Estimated by a model fitted to DFT

[ML-estimated HSE] 2H-MoS2 (P63/mmc), Se on S's site next to Sn on Mo's site: E_bind (neutral pair from neutral constituents, energy cost of separating the pair) = -0.07 eV
[ML-predicted HSE] cubic boron arsenide (F-43m, No. 216), P(B)-Ta(B) complex: E_bind (Fermi energy at mid-gap, energy cost of separating the pair) = 0.07 eV